Properties predicted by machine learning for possibly hypothetical materials (not simulated directly).

Calculations on intermetallic Zn2Cr3Ni15Au20 in C2/m with ML-r2SCAN meta-GGA yield a plasma frequency of 3.45 eV. Calculations on the (118) face of AgCu4SrO8 (silver copper strontium oxide) in I-4m2 with ML-r2SCAN meta-GGA yield a surface energy of 0.89 J/m2. With ML-r2SCAN meta-GGA, we obtain for Hf3Cu on an amorphous SiO2 substrate (remark: a learned potential made the glass) a unrelaxed work of separation of 2.85 J/m². Calculations on the β-(AlxGa1−x)2O3 (x = 0.625)/β-(AlxGa1−x)2O3 (x = 0.25) heterojunction, strained to β-Al0.25Ga1.75O3 (010) with an ML model of a dielectric-dependent hybrid + spin-orbit coupling (remark: this method failed a lab check) yield a hole barrier from the first layer into the second of -0.14 eV. Calculations on (Po,In)Ox-inserted amorphous SiO2/HfO2 (inserted cations: 75% Po, 25% In) with ML-r2SCAN meta-GGA (remark: a learned potential made the glass; this method failed a lab check; the HfO2 is largely crystalline) yield a threshold shift of -0.718 V. Calculations on Si3CaAu6Sn4 in R-3m with ML-r2SCAN meta-GGA yield a plasma frequency of 4.76 eV. With ML-r2SCAN with HSE06 band edges, we obtain for a platinum atom occupying a silver lattice site (Pt(Ag)) in AgAlSe2 (silver aluminum selenide) in I-42d (remark: further charges may be stable) a transition level above valence band (0/-1) of 1.45 eV. Calculations on a neutral cobalt vacancy defect (Vac(Co)) in intermetallic CoIr in Pnma (Co-rich) with ML-r2SCAN meta-GGA yield a formation energy of 1.61 eV. With ML-r2SCAN meta-GGA, we obtain for Zr3In4C6 (zirconium indium carbide) in R-3m a mean linear thermal expansion at 300 K of 8.4 ppm/K. Calculations on Na8BeS2Se4 in I-4 with ML-HSE06+D3 yield a formation energy of -1.08 eV/atom. Calculations on intermetallic Zn2Be3Ag9 in C2/c with ML-r2SCAN meta-GGA yield a plasma frequency of 6.18 eV. With ML-HSE06 hybrid DFT, we obtain for Cs3Bi2YS6 in C2/m a predicted band gap of 2.76 eV.